Approximate values from a learned model for real and hypothetical materials (not first-principles results).

At the ML-r²SCAN level, Cs$_{10}$K$_{4}$BN$_{4}$Cl$_{5}$ (space group R$\bar{3}$m) (at T = 300 K) shows a phonon thermal conductivity of the isotopically pure crystal of 0.4 W/m·K.
At the ML-r2SCAN+rVV10 with HSE06 band edges level, an Y(10$\bar{1}$0) contact to monolayer WSSe (S side down) (remark: this method failed a lab check) shows an n-SBH of 0.8 eV.
At the ML-r2SCAN on a learned potential's paths level, Mn vacancy ($\mathrm{Va_{Mn}}$) diffusion in BiMnSbO$_{6}$ (space group P312) (ion charge: 3, path: the easiest) shows a migration barrier of 2.9 eV.
According to ML-r²SCAN, the mercury magnesium sulfide HgMgS$_{2}$ (space group P$\bar{4}$m2) (at T = 300 K) has a phonon thermal conductivity of the isotopically pure crystal of 2.2 W/m·K.